Estimated by a model fitted to DFT

Task: estimate the ML-r2SCAN+rVV10 result for P42/mnm V8N(110) on Pm-3m LiTl(100).
Answer: work of separation 2.65 J/m²

Task: estimate the ML-r2SCAN+rVV10 result for tetragonal W5Si3(110)/WC-type MoP(0001).
Answer: work of separation 4.97 J/m²

Q: What does ML-r2SCAN+rVV10 give for P63/mmc Ru(10-11) on P4/nmm LaOBr(001) (remark: this method failed a lab check: work of separation)?
A: The work of separation is 0.57 J/m².

Q: What does ML-r2SCAN+rVV10 give for a film of Al(111) on BaWO4(001) (scheelite type) (remark: this method failed a lab check: a work of adhesion's change between two substrates)?
A: The work of separation is 0.58 J/m².

Q: What does ML-r2SCAN+rVV10 give for rhombohedral BaTiF6(01-12)/tetragonal ZnP2(001)?
A: The work of separation is 0.46 J/m².

Task: estimate the ML-r2SCAN+rVV10 result for cubic LuPd(111)/rhombohedral NaRhO2(0001) (remark: this method failed a lab check: work of separation).
Answer: work of separation 0.85 J/m²

Task: estimate the ML-r2SCAN+rVV10 result for antifluorite Be2C(111)/hexagonal MoTe2(0001).
Answer: work of separation 0.37 J/m²

Task: estimate the ML-r2SCAN+rVV10 result for tetragonal SrNb4O6(001)/orthorhombic CsPbBr3(010) (remark: this method failed a lab check: work of separation).
Answer: work of separation 0.96 J/m²

Q: What does ML-r2SCAN+rVV10 give for hexagonal Ti2InN(0001)/orthorhombic CaSO4(001) (remark: this method failed a lab check: work of separation)?
A: The work of separation is 0.92 J/m².

Task: estimate the ML-r2SCAN+rVV10 result for C15 YNi2(111)/cubic LaNi2(111).
Answer: work of separation 3.39 J/m²

Task: estimate the ML-r2SCAN+rVV10 result for tetragonal InGaP2(112) [zincblende (110)]/cubic CsPbF3(110).
Answer: work of separation 0.56 J/m²

Task: estimate the ML-r2SCAN+rVV10 result for cubic LiZn(111)/hexagonal WC(10-11).
Answer: work of separation 2.68 J/m²

Task: estimate the ML-r2SCAN+rVV10 result for L12 VIr3(111)/orthorhombic BaSi2O5(100) (remark: this method failed a lab check: work of separation).
Answer: work of separation 0.41 J/m²

Task: estimate the ML-r2SCAN+rVV10 result for Im-3m W(111) on Pm-3m Cu3Au(111).
Answer: work of separation 3.63 J/m²

Task: estimate the ML-r2SCAN+rVV10 result for rhombohedral CaUO4(01-12)/cubic BaF2(111).
Answer: work of separation 0.49 J/m²

Q: What does ML-r2SCAN+rVV10 give for orthorhombic PtGe2(110)/CsCl-type TmTl(110)?
A: The work of separation is 2.11 J/m².

Q: What does ML-r2SCAN+rVV10 give for tetragonal Zr2Si(001)/cubic LaRu2(111)?
A: The work of separation is 3.12 J/m².

Task: estimate the ML-r2SCAN+rVV10 result for hexagonal NiAs(10-11)/orthorhombic CaH2(001) (remark: this method failed a lab check: work of separation).
Answer: work of separation 1.72 J/m²

Task: estimate the ML-r2SCAN+rVV10 result for hexagonal CdS(10-10)/rhombohedral Ba2NF(0001).
Answer: work of separation 0.94 J/m²

Q: What does ML-r2SCAN+rVV10 give for monoclinic MoO2(10-1)/columbite MgNb2O6(100) (remark: this method failed a lab check: work of separation)?
A: The work of separation is 0.94 J/m².

Task: estimate the ML-r2SCAN+rVV10 result for I4/mmm TiH2(101) on Pnma Sr2Si(001) (remark: this method failed a lab check: work of separation).
Answer: work of separation 1 J/m²

Q: What does ML-r2SCAN+rVV10 give for hexagonal LiPd(10-11)/hexagonal CdSe(10-10) (remark: this method failed a lab check: work of separation)?
A: The work of separation is 1.4 J/m².

Q: What does ML-r2SCAN+rVV10 give for orthorhombic Pd3Te2(021)/trigonal SrMg2As2(0001) (remark: this method failed a lab check: work of separation)?
A: The work of separation is 1.24 J/m².

Q: What does ML-r2SCAN+rVV10 give for Pm-3m TaIr3(111) on I4/mmm Mn2Au(001)?
A: The work of separation is 4.11 J/m².

Q: What does ML-r2SCAN+rVV10 give for wurtz-stannite Cu2MgSiS4(010)/cubic CaTe(100)?
A: The work of separation is 0.37 J/m².

Q: What does ML-r2SCAN+rVV10 give for cubic Co2MnSi(111)/orthorhombic Pt3Ge2(100)?
A: The work of separation is 3.97 J/m².

Task: estimate the ML-r2SCAN+rVV10 result for Fm-3m Au(100) on I41/amd TbVO4(110) (remark: this method failed a lab check: work of separation).
Answer: work of separation 0.62 J/m²

Task: estimate the ML-r2SCAN+rVV10 result for tetragonal Nb5Se4(100)/hexagonal NbAu2(10-11).
Answer: work of separation 1.44 J/m²

Task: estimate the ML-r2SCAN+rVV10 result for monoclinic CuAl(001)/L12 ThRh3(100).
Answer: work of separation 5.74 J/m²

Task: estimate the ML-r2SCAN+rVV10 result for tetragonal Nb5Se4(110)/C15 ScNi2(100).
Answer: work of separation 2.04 J/m²

Q: What does ML-r2SCAN+rVV10 give for hexagonal Cd(0001)/fcc Ni(100)?
A: The work of separation is 2.79 J/m².

Task: estimate the ML-r2SCAN+rVV10 result for cubic NaCl(110)/tetragonal BaWO4(001).
Answer: work of separation 0.54 J/m²